# Surrogate-model predictions for known or invented materials

[ML-r2SCAN] K9Na7Sr4Nb12O48 (P21/c): predicted band gap = 2.61 eV